Machine-learning estimates, not calculations

{"formula": "4H-SiC", "sg": "P63mc", "case": "complex of a Ga atom occupying a C site and Zn on the C site", "xc": "surrogate HSE06", "remark": "shallow levels aren't counted", "ε(0/-1) referenced to the valence band edge [eV]": 1.38}
{"formula": "monoclinic HfO2", "sg": "P21/c", "case": "one Re atom in place of a host Hf atom paired with substitutional F on the O site at nearest-neighbour distance", "xc": "ML-estimated HSE06", "remark": "shallow levels aren't counted", "thermodynamic charge transition level (+3/+2) from the valence band [eV]": 2.35}